Task: estimate the ML-DFT (r2SCAN) result for Ni$_{3}$Hf$_{2}$Si in #194.
Answer: Drude plasma energy ħΩ_p 3.08 eV

Q: What does ML-DFT (r2SCAN) give for PtFeSc$_{2}$C in #123?
A: The Drude plasma energy ħΩ_p is 3.73 eV.

Q: What does ML-DFT (r2SCAN) give for Ti4SnSe8 in R-3m?
A: The Drude plasma energy ħΩ_p is 1.90 eV.

Q: What does ML-DFT (r2SCAN) give for Al$_{5}$Rh$_{6}$Fe in #65?
A: The Drude plasma energy ħΩ_p is 3.25 eV.

Q: What does ML-DFT (r2SCAN) give for AgCo$_{2}$Ti$_{2}$ in #127?
A: The Drude plasma energy ħΩ_p is 2.74 eV.

Q: What does ML-r²SCAN+rVV10 give for AgCe2Br8 in C2/m, #12?
A: The Drude plasma energy ħΩ_p is 0.51 eV.

Task: estimate the ML-DFT (r2SCAN) result for Pd$_{2}$ZnMg$_{2}$Sr$_{2}$ in #148.
Answer: Drude plasma energy ħΩ_p 3.82 eV

Q: What does ML-DFT (r2SCAN) give for AuPdY in #6?
A: The Drude plasma energy ħΩ_p is 4.01 eV.